Predictions of a model fitted to DFT for materials that may not exist

With ML-r2SCAN with HSE06 band edges, we obtain for a niobium dopant on a hafnium site (NbHf) in barium hafnium oxide BaHf2O5 (space group C2/m, no. 12) (remark: further charges may be stable) a (-/0) acceptor level above the valence band of 4.5 eV.

Calculations on C on N's site in NaLiSn2N2 (space group Pmn21) with ML-r2SCAN+rVV10 with HSE06 band edges (remark: further charges may be stable) yield a (-/0) acceptor level above the valence band of 0.8 eV.

Calculations on antisite sulfur on the lanthanum sublattice (SLa) in La2S2Se (space group P-3m1, no. 164) (at the defect's most favorable μ limit) with ML-r2SCAN+rVV10 with HSE06 band edges (remark: further charges may be stable) yield an E_form (EF at midgap) of 2.5 eV.

Calculations on amorphous silicon tantalum oxynitride (Ta/(Si+Ta) = 0.17, N/(N+O) = 0.26) with ML-r2SCAN (remark: a learned potential made the glass) yield a predicted Eg including tail states of 2.5 eV.

With ML-r2SCAN with HSE06's shift, we obtain for amorphous Ti0.81La0.19O1.91 (remark: a learned potential made the glass; this method failed a lab check) a predicted Tauc band gap of 4.2 eV.

Calculations on the calcium iridium carbide CaIr2C (space group P4/mmm, no. 123) with ML-r2SCAN yield a predicted bandgap of 0.0 eV.

Calculations on the Mg-Co-Pt compound MgCoPt (space group Amm2, no. 38) with ML-r2SCAN, quasi-harmonic to first order yield an average linear CTE at 300 K (r2SCAN) of 12 ppm/°C.

Calculations on S8SiTa5 (space group C2/m, no. 12) with ML-r2SCAN yield a plasma energy of 2.1 eV.

Calculations on Cd2SeTe2Zn (space group Pbam, no. 55) with ML-r2SCAN+rVV10 yield a heat of formation of -0.6 eV per atom.

Calculations on the calcium cobalt nickel germanide Ca8Co3NiGe12 (space group C2221, no. 20) with ML-r2SCAN yield a B0 of 68 GPa.

Calculations on amorphous Si55B27Zr18 oxynitride with 32% N with ML-r2SCAN with HSE06's shift (remark: a learned potential made the glass; this method failed a lab check) yield a predicted Tauc band gap of 4.2 eV.

Calculations on C8H5NO (space group P21/c, no. 14) with ML-r2SCAN+rVV10 yield a mh of 5 m0.

Calculations on a sulfur dopant on a selenium site (SSe) in iron selenide FeSe2 (space group Pnnm, no. 58) with ML-r2SCAN with HSE06 band edges (remark: further charges may be stable) yield a (0/+) donor level above the valence band of 0.4 eV.

With ML-evGW0, we obtain for AsMn2Te (space group P1, no. 1) a predicted bandgap of 0.7 eV.

With ML-r2SCAN, we obtain for crystalline Sb3Re on amorphous Al2O3 (remark: a learned potential made the glass; this method failed a lab check) a WF_eff of 4.7 eV.

Calculations on the (31-2) Br5CsGe2 surface (space group C2, no. 5) with ML-r2SCAN+rVV10 yield a specific surface energy of 0.2 J m⁻².

Calculations on the Ce-Mg-Rh compound CeMg4Rh2 (space group P42/mnm, no. 136) with ML-r2SCAN yield a B0 of 71 GPa.

Calculations on fluorite CaF2(111) deposited on tetragonal BaSrTi2O6(110) [perovskite (100)] with ML-r2SCAN+rVV10 (remark: this method failed a lab check) yield a work of separation of 0.9 J m⁻².

With ML-HSE06, on the structure from r2SCAN+U, we obtain for CaMnO3 (space group P-1) an ε∞ of 4.9.

Calculations on the (10-1) C6H2Cl3OK surface (space group C2/c, no. 15) (from the bulk band edges) with ML-r2SCAN+rVV10 yield an ionization potential (IP) of 5.4 eV.

Calculations on a neutral O vacancy in Ba4CoCu2NbO12 (space group R-3m) (O-rich) with ML-r2SCAN yield a formation energy E_f of 0.0 eV.

With ML-HSE06, we obtain for amorphous Si0.84Sr0.16O1.84 (remark: a learned potential made the glass) a predicted Eg including tail states of 5.5 eV.

With ML-r2SCAN, we obtain for S3SeSnSr3 (space group Pmn21, no. 31) a me* of 0.27 m0.

Calculations on Ir(001)/CaF2(110) (fluorite type) with ML-r2SCAN+rVV10 with HSE06 band edges yield an electron injection barrier of 4.9 eV.